| Compound | Space group | Method | Result |
|---|---|---|---|
| Zr2TiIr2O3 | R3 | ML-DFT (r2SCAN) | elastic stiffness constant C13 155 GPa |
| In3Ga4Bi2 | P-1 | ML-DFT (r2SCAN) | ΔE_f with SOC 0.09 eV atom⁻¹ |